Machine-learning estimates, not calculations

{"compound": "monoclinic HfO2", "space_group": "P21/c", "system": "empty Hf lattice site as a nearest neighbour of Li substituting for Hf", "method": "ML-predicted HSE06", "binding energy (positive if they attract) (Li_Hf(-1) + v_Hf(0) → Li_Hf–v_Hf(-1)) [eV]": 1.42}
{"compound": "cubic Sc2O3", "space_group": "Ia-3", "system": "Cl on O's site next to a vacancy of O", "method": "surrogate HSE06", "association energy for Cl_O(+1) + v_O(0) → Cl_O–v_O(+1) [eV]": 0.26}
{"compound": "orthorhombic Si2N2O", "system": "Lu on Si's site next to interstitial H", "method": "ML-estimated HSE06", "binding energy with pair and constituents neutral [eV]": 4.89}
{"compound": "2H-MoS2", "space_group": "P63/mmc", "system": "Sn at a site normally held by Mo in the first coordination shell of Na at a site normally held by Mo", "method": "estimated HSE06", "binding energy (positive if they attract) (Na_Mo(-1) + Sn_Mo(0) + h⁺ → Na_Mo–Sn_Mo(0)) [eV]": 0.84}
{"compound": "cubic Y2O3", "space_group": "Ia-3", "system": "Zn_Y-Co_i complex", "method": "estimated HSE06", "energy gain upon Zn_Y(-1) + Co_i(-1) → Zn_Y–Co_i(-2) [eV]": 0.9}
{"compound": "α-quartz SiO2", "system": "substitutional Se on the O sublattice paired with a Na interstitial", "method": "ML-estimated HSE06", "binding energy (attraction positive) for Se_O(+2) + Na_i(+1) → Se_O–Na_i(+3) [eV]": -1.61}
{"compound": "wurtzite AlN", "system": "nearest-neighbor pair of tantalum substituting for aluminum and calcium on the aluminum site", "method": "ML-estimated HSE06", "binding energy for Ca_Al(-1) + Ta_Al(+2) → Ca_Al–Ta_Al(+1) [eV]": 1.21}
{"compound": "tetragonal SrTiO3", "system": "Re on Sr's site next to interstitial Li", "method": "ML-estimated HSE06", "fixed-charge binding energy (q = +5) [eV]": 0.15}
{"compound": "silicon", "system": "nearest-neighbor pair of a H interstitial and O at a Si site", "method": "ML-HSE06", "binding energy of the -1 complex [eV]": 1.79}
{"compound": "zircon, ZrSiO4", "system": "cadmium on the zirconium site next to nitrogen substituting for oxygen", "method": "estimated HSE06", "binding energy for all-neutral constituents [eV]": 2.69}
{"compound": "zinc-blende ZnSe", "space_group": "F-43m", "system": "complex of Ga on the Zn site and Ge replacing a Zn atom", "method": "surrogate HSE06", "equilibrium binding energy at mid-gap [eV]": -0.24}
{"compound": "wurtzite GaN", "system": "complex of interstitial Mn and an extra, interstitial O atom", "method": "estimated HSE06", "energy lowering upon pairing, Mn_i(+1) + O_i(0) → Mn_i–O_i(+1) [eV]": 1.35}